Estimates, from a fitted model

Columns: ML-estimated elastic constant C12 [GPa]; ML-estimated bulk modulus [gigapascals]; ML-estimated Young's modulus [GPa]
MnCo$_{4}$Ge$_{3}$ | 130 174 197
Sn(WO$_{4}$)$_{2}$ | 63 71 80
Mg3CrFe3Si3O15 | 100 148 184
Rb$_{5}$BaTi$_{2}$F$_{15}$ | 19 26.5 36.6
Fe$_{0.15}$Ge$_{0.85}$ | 37 95 138
KBr$_{0.05}$I$_{0.95}$ | 4.7 12.4 14.9
AsInS$_{4}$ | 3.7 20.7 29.2
Ba$_{3}$Sb$_{2}$ | 18 29.4 37.8
Pr$_{0.5}$La$_{0.5}$Br$_{3}$ | 21 30.2 35.0
Dy$_{0.87}$La$_{0.13}$ | 26 38.9 54
CdNaF3 (Pm-3m) | 37 58 57
Mn$_{0.98}$Cr$_{0.01}$Ca$_{0.0096}$Co$_{0.0004}$PtO$_{3}$ | 150 190 171
Sr$_{6}$GeO$_{8}$ | 52 101 144
OsSb3 (Im-3) | 63 111 157
Sr$_{3}$In(BO$_{3}$)$_{3}$ | 50 89 111
Ba(HS)$_{2}$ | 17 21.1 26.3
Mn3Sb2(SiO4)3 | 62 77 102
MgAs$_{2}$ | 33 41.1 52
Tm$_{0.2}$V$_{0.8}$ | 80 107 82
HfZr3C4 | 110 224 405
tetragonal O$_{0.93}$Sb$_{0.07}$ (I4/mmm) | 11 12.2 23.7
Gd$_{0.7}$Nd$_{0.3}$ | 24 35.2 49.3
Cs3Na3Pb2S5O18 | 25 34.8 48.0
EuCo3 | 76 99 97
KO$_{4}$ | 20 16.5 20.5
Ge$_{0.25}$Ga$_{0.75}$ | 37 59 78
IrP$_{2.85}$As$_{0.15}$ | 100 189 283
ordered MgTe$_{0.5}$Se$_{0.5}$ | 36 46.3 38.7
Gd$_{3}$Cr$_{2}$Sb$_{7}$ | 46 76 90
Sc$_{3}$InIr$_{3}$ | 110 153 152
Y$_{0.15}$Zr$_{2.85}$Cu$_{4}$Si$_{2}$ | 90 138 199
Sr$_{3}$N | 13 21.7 18.1